Estimated by a model fitted to DFT

cubic SrTiO3(110) covered by L12 ScRh3(110) by surrogate r2SCAN+rVV10 (remark: this method failed a lab check: work of separation) -> work of interfacial separation 1.79 J/m^2